Rough figures, taken from calculations and perturbed at random

[approximate HSE06] ferroelectric orthorhombic HfO2, Ti_Hf substitutional defect with the O interstitial as its nearest neighbour: binding energy (positive if they attract) (between neutral defects) = 0.42 eV
[approximate r2SCAN] Si2N2O, Na_int with charge +1, orthorhombic: migration barrier (along [0 0 1]) = 0.42 eV